Crystal	Space group	Functional	Remark	Highest optical phonon frequency at Γ [cm⁻¹]
Ba16La2Br5F33	P1, No. 1	ML-DFT-r2SCAN	without LO-TO splitting	364
ordered Hf0.5Ti0.5S2	C2/m, No. 12	ML-r2SCAN+rVV10	without LO-TO splitting	357
perovskite TmCoO3	-	ML-r2SCANh	without LO-TO splitting	690
Li3Al4AsS6	R3, No. 146	ML-r2SCAN+rVV10	without LO-TO splitting	474
Li2U3O7(PO4)2	I41/amd	ML-DFT-r2SCAN	without LO-TO splitting	1132
MnBiCrTiO6	P21, No. 4	ML-r2SCAN+U	without LO-TO splitting	714
Na3Y8Zr6AsO28	I-4m2, No. 119	ML-DFT-r2SCAN	without LO-TO splitting	795
C9H5Cl2NO	P1, No. 1	ML-DFT-r2SCAN	without LO-TO splitting	3121